Within ML-r2SCAN+rVV10, a-As0.45Te0.43Pb0.12 (remark: a learned potential made the glass) is found to have an E_form of 0.0 eV atom⁻¹.

Within ML-r2SCAN+rVV10, a Cu(111) coating on Ti-terminated Ti2AlC(0001) (remark: this method failed a lab check) is found to have an ideal work of separation (W_sep) of 4.3 J/m².